{"compound": "RbThIr3Si3", "space_group": "P4/nmm, No. 129", "system": "(001) face", "method": "ML-r²SCAN+rVV10", "work function [eV]": 2.03}